Machine-learning estimates, not calculations

* TaGe₂(10-10) (P6₂22) grown on Be(10-10) (P6₃/mmc): estimated r2SCAN+rVV10 work of separation 2.79 J/m²
* Pt₂Si(112) (I4/mmm) grown on CuInSe₂(110) (I-42d): estimated r2SCAN+rVV10 (remark: this method failed a lab check: work of separation) work of separation 1.43 J/m²